Surrogate-model predictions

[ML-estimated r2SCAN+rVV10] TiB2(10-11) (P6/mmm)/TaSe3(001) (P2_1/m) interface: work of separation per unit area = 1.42 J/m^2
[ML-estimated r2SCAN+rVV10] Be(0001)/YSi(111) stack (remark: this method has passed no lab check, and failed one on pairs that react): interface separation energy = 2.1 J/m^2
[ML-estimated r2SCAN+rVV10] P-31m Ta2N(10-10) on I41/amd SrCu2O2(100) (remark: this method failed a lab check: work of separation): work of separation per unit area = 2.92 J/m^2
[ML-estimated r2SCAN+rVV10] Ta2Si(101) (I4/mcm)/PaAs2(001) (P4/nmm) interface: work of separation per unit area = 2.47 J/m^2
[ML-estimated r2SCAN+rVV10] I4/m Zr5Te4(110) on Fm-3m ScAs(100): work of separation per unit area = 1.03 J/m^2
[ML-estimated r2SCAN+rVV10] I4/mmm In(001) on P21/c LaVO4(010) (remark: this method failed a lab check: work of separation): work of separation per unit area = 0.42 J/m^2
[ML-estimated r2SCAN+rVV10] PrPt2(110) (Fd-3m)/K(100) (Im-3m) interface: work of separation per unit area = 1.09 J/m^2
[ML-estimated r2SCAN+rVV10] FeAs2(010) (Pnnm)/Ba5Nb4O15(0001) (P-3m1) interface: work of separation per unit area = 0.37 J/m^2
[ML-estimated r2SCAN+rVV10] P6322 Ni3N(11-21) on I-42m Ag2BaGeS4(110) (remark: this method failed a lab check: work of separation): work of separation per unit area = 1.74 J/m^2
[ML-estimated r2SCAN+rVV10] Fm-3m RbBr(110) on R-3m NaHF2(01-12): work of separation per unit area = 0.27 J/m^2
[ML-estimated r2SCAN+rVV10] HfMo2(100) (Fd-3m)/AlGaN2(100) (Pmc2_1) [wurtzite (11-20)] interface (remark: this method failed a lab check: work of separation): work of separation per unit area = 3.61 J/m^2
[ML-estimated r2SCAN+rVV10] Pnma PtGe(001) on Fm-3m Rh(100): work of separation per unit area = 3.65 J/m^2
[ML-estimated r2SCAN+rVV10] Pnma NiGe(001) on Pnma MgB4(001) (remark: this method failed a lab check: work of separation): work of separation per unit area = 2.59 J/m^2
[ML-estimated r2SCAN+rVV10] Hf2Te(001) (C2/m)/ZrS2(0001) (P-3m1) interface (remark: this method failed a lab check: work of separation): work of separation per unit area = 0.81 J/m^2
[ML-estimated r2SCAN+rVV10] Na(110)/corundum-type Al2O3(11−20) stack (remark: this method failed a lab check: a work of adhesion's change between two substrates): interface separation energy = 0.88 J/m^2
[ML-estimated r2SCAN+rVV10] AlTi4N3(0001) (P6_3/mmc)/B6As(01-12) (R-3m) interface (remark: this method failed a lab check: work of separation): work of separation per unit area = 4.87 J/m^2
[ML-estimated r2SCAN+rVV10] K2Te(110) (Fm-3m)/CoF2(100) (P4_2/mnm) interface: work of separation per unit area = 0.74 J/m^2
[ML-estimated r2SCAN+rVV10] YbHg(110) (Pm-3m)/MnPt(001) (P4/mmm) interface: work of separation per unit area = 2.43 J/m^2
[ML-estimated r2SCAN+rVV10] Hf(10-11) (P6_3/mmc)/RbAu(110) (Pm-3m) interface (remark: this method failed a lab check: work of separation): work of separation per unit area = 1.91 J/m^2
[ML-estimated r2SCAN+rVV10] Fm-3m ZrB12(110) on R-3 MnTiO3(10-14) (remark: this method failed a lab check: work of separation): work of separation per unit area = 2.4 J/m^2
[ML-estimated r2SCAN+rVV10] TaGe2(10-11) (P6_222)/NaInS2(10-14) (R-3m) interface (remark: this method failed a lab check: work of separation): work of separation per unit area = 0.82 J/m^2
[ML-estimated r2SCAN+rVV10] ZrC(100) (Fm-3m)/NdS(100) (Fm-3m) interface: work of separation per unit area = 1.21 J/m^2
[ML-estimated r2SCAN+rVV10] P4/mmm CoPt(101) on F-43m BN(110) (remark: this method failed a lab check: work of separation): work of separation per unit area = 1.53 J/m^2
[ML-estimated r2SCAN+rVV10] RuAl(110) on NiGe(210) (MnP structure) (remark: this method has passed no lab check, and failed one on pairs that react): interface separation energy = 3.2 J/m^2